# A fitted model's guesses

Crystal	Symmetry	Case	Functional	Remark	Result
TiGa2Ge2CO12	P1, triclinic	-	ML-HSE	-	static permittivity 11.1
Al0.0625Ga0.9375As0.8125Sb0.1875/AlAs0.3125P0.6875 heterojunction, coherently strained to (001)-oriented GaSb	-	-	ML-HSE06+SOC	this method failed a lab check	electron barrier from the first layer into the second 0.21 eV
a-HfO2 with a crystalline TlNb overlayer	-	-	ML-r²SCAN	a learned potential made the glass	unrelaxed work of separation 1.20 J/m²
AlAs0.875P0.125/In0.1875Al0.8125P heterojunction, coherently strained to (001)-oriented InP	-	-	ML-HSE06+SOC	this method failed a lab check	hole barrier from the first layer into the second 0.17 eV
amorphous Si25Ge27Se48	-	-	ML-r2SCAN+rVV10	a learned potential made the glass	Young's modulus 30.2 GPa
bilayer HfTe2	-	-	ML-r2SCAN+rVV10	this method failed a lab check	work of separation 0.310 J/m²
HfMo2O8	P213	-	ML-r2SCANh	without LO-TO splitting	top optical phonon 1056 cm-1
Mg4Pd(110)	I4/m, tetragonal	-	ML-r²SCAN	-	surface energy 0.87 J/m2
interface between a-Sm0.9Zr0.1O1.55 and monolayer MoS2	-	-	ML-r2SCAN with hybrid band edges	a learned potential made the glass; this method failed a lab check; 4f levels left out	electron barrier 3.27 eV
Mg4TeSe3	P4/nmm, tetragonal	Te antisite on the Se site (TeSe)	ML-HSE	further charges may be stable	transition level above valence band (0/-1) 2.34 eV
monolayer BiOCl in contact with TaN(100)	-	-	ML-r2SCAN+rVV10	-	unrelaxed work of separation 1.20 J/m²
AuSn4O8	I4/m	-	ML-r²SCAN	-	bulk modulus 135 GPa
Ca2Pt2As	P4/mbm, tetragonal	-	ML-r2SCAN+rVV10	-	bulk modulus 88 GPa
Li6Ni2CuN3(21-31)	R-3, rhombohedral	-	ML-DFT-LDA	-	work function 2.81 eV
Sr0.58Si0.34Ti0.08O0.755N0.443 glass	-	-	ML-r²SCAN	a learned potential made the glass	estimated gap with tail states 2.41 eV
amorphous C59Si41 at 2.242 g/cm³	-	-	ML-r2SCAN+rVV10	a learned potential made the glass	formation energy 0.47 eV/atom